# Predictions of a model fitted to DFT for known or invented materials

ML-r²SCAN predicts that ErBi2Pb5ClO10 (space group C2/m) has an electronic contribution to the dielectric constant of 5.48.
ML-r²SCAN gives monoclinic SnGaYO5 (space group #10) an electronic contribution to the dielectric constant of 3.77.
ML-HSE gives hexagonal ZnCO3 (space group #194) an electronic contribution to the dielectric constant of 3.03.
ML-r²SCAN gives triclinic Cu2BaSiSeS3 (space group #1) an electronic contribution to the dielectric constant of 5.76.
ML-r2SCANh gives orthorhombic Ca4Te3S (space group #26) an electronic contribution to the dielectric constant of 4.61.
ML-r²SCAN gives cubic CdCa3Te4 (space group #215) an electronic contribution to the dielectric constant of 4.50.
ML-r²SCAN gives tetragonal Na2HWS2I2 (space group #88) a clamped-ion permittivity ε∞ computed with the r2SCAN functional of 4.12.
ML-HSE gives cubic NbDyRa2O6 (space group #225) an electronic contribution to the dielectric constant of 4.29.